Surrogate-model predictions

- alpha-quartz silicon(IV) oxide, As_O–N_i: ML-estimated HSE06 binding energy (positive if they attract) (Fermi level at mid-gap) 2.62 eV
- α-SnO (P4/nmm), C on O's site next to interstitial C: estimated HSE06 binding energy (positive if they attract) (Fermi level at the conduction band's bottom) 1.45 eV
- 4H-SiC (P63mc), Cl on C's site next to interstitial Cu: ML-HSE06 binding energy (positive if they attract) (Cl_C(+3) + Cu_i(+1) → Cl_C–Cu_i(+4)) -1.13 eV
- elemental silicon (Si), Pd_Si–F_i: estimated HSE06 binding energy (positive if they attract) (Fermi level at mid-gap) 0.81 eV